Estimated by a model fitted to DFT

crystal & functional & remark & work of separation [J/m2] \\
\hline
Pb2ZrTiO6 (100) [perovskite (110)] covered by Pt2Si (112) & surrogate r2SCAN+rVV10 & this method failed a lab check: work of separation & 1.51 \\
MgSiN2 (100) covered by CdO (100) & surrogate r2SCAN+rVV10 & - & 1.94 \\
Rb2PtC2 (10-10) covered by CrB4 (101) & surrogate r2SCAN+rVV10 & this method failed a lab check: work of separation & 0.72 \\
YNi2 (100) covered by LaS (100) & surrogate r2SCAN+rVV10 & - & 1.68 \\
ZrSi2 (021) covered by CuAl2 (110) & surrogate r2SCAN+rVV10 & - & 2.13 \\
Pm-3m LaMg(110) on R-3m Bi(01-12) & surrogate r2SCAN+rVV10 & - & 1.75 \\
IrO2 (101) covered by Ti (10-10) & surrogate r2SCAN+rVV10 & - & 7.1 \\
CuMnAs (100) covered by HoTe (100) & surrogate r2SCAN+rVV10 & - & 1.37 \\
InBO3 (10-14) covered by ScTaO4 (010) & surrogate r2SCAN+rVV10 & - & 1.02 \\
KCl (100) covered by WB (112) & surrogate r2SCAN+rVV10 & this method failed a lab check: work of separation & 0.6 \\
Pbcn V2C(110) on Pmmn CrSBr(001) & surrogate r2SCAN+rVV10 & this method failed a lab check: work of separation & 0.85 \\
Nb5Te4 (100) covered by PdTe2 (0001) & surrogate r2SCAN+rVV10 & - & 0.36 \\